crystalline Ta3Al on top of Al2O3 was studied in ML-DFT-r2SCAN (remark: a learned potential made the glass; this method failed a lab check), where its effective work function (EWF) equals 3.9 eV.

Within ML-DFT-r2SCAN, crystalline Ru3Zr on amorphous Al2O3 with 2 O/nm² between them (remark: a learned potential made the glass; this method failed a lab check) is found to have an effective work function (EWF) of 4.3 eV.

crystalline Ru3Hf on amorphous Al2O3 was studied in ML-DFT-r2SCAN (remark: a learned potential made the glass; this method failed a lab check), where its effective work function (EWF) equals 4.3 eV.

largely disordered AgZr on amorphous ZrO2 was studied in ML-DFT-r2SCAN (remark: a learned potential made the glass; this method failed a lab check), where its effective work function (EWF) equals 3.6 eV.

Within ML-DFT-r2SCAN, Y3Ga on top of HfO2, with 2 interfacial O atoms per nm² (remark: a learned potential made the glass; this method failed a lab check) is found to have an effective work function (EWF) of 3.3 eV.

Within ML-DFT-r2SCAN, IrCr on top of HfSiO4 (remark: a learned potential made the glass; this method failed a lab check) is found to have an effective work function (EWF) of 4.7 eV.

Within ML-DFT-r2SCAN, largely disordered YMo on amorphous HfO2 (remark: a learned potential made the glass; this method failed a lab check) is found to have an effective work function (EWF) of 3.4 eV.

Within ML-DFT-r2SCAN, Mn3Ta on top of HfO2 (remark: a learned potential made the glass; this method failed a lab check) is found to have an effective work function (EWF) of 3.9 eV.

Within ML-DFT-r2SCAN, largely disordered La3Cu on top of HfO2, with 4.5 interfacial O atoms per nm² (remark: a learned potential made the glass; this method failed a lab check) is found to have an effective work function (EWF) of 3.3 eV.

W3Ru on top of ZrO2 was studied in ML-DFT-r2SCAN (remark: a learned potential made the glass; this method failed a lab check), where its effective work function (EWF) equals 4.1 eV.

Within ML-DFT-r2SCAN, Cu3Nb on top of HfO2 (remark: a learned potential made the glass; this method failed a lab check) is found to have an effective work function (EWF) of 3.9 eV.

Within ML-DFT-r2SCAN, crystalline Zr3WN4 on top of Al2O3 (remark: a learned potential made the glass; this method failed a lab check) is found to have an effective work function (EWF) of 4.5 eV.

crystalline Mo3WN4 on amorphous ZrO2 with 2 O/nm² between them was studied in ML-DFT-r2SCAN (remark: a learned potential made the glass; this method failed a lab check), where its effective work function (EWF) equals 4.3 eV.

crystalline WZrC2 on amorphous Al2O3 was studied in ML-DFT-r2SCAN (remark: a learned potential made the glass; this method failed a lab check), where its effective work function (EWF) equals 3.9 eV.

Within ML-DFT-r2SCAN, Pd3Cr on top of ZrO2, with 4.5 interfacial O atoms per nm² (remark: a learned potential made the glass; this method failed a lab check) is found to have an effective work function (EWF) of 5.2 eV.

Within ML-DFT-r2SCAN, crystalline ZnN on top of Al2O3, with 4.5 interfacial O atoms per nm² (remark: a learned potential made the glass; this method failed a lab check) is found to have an effective work function (EWF) of 5.0 eV.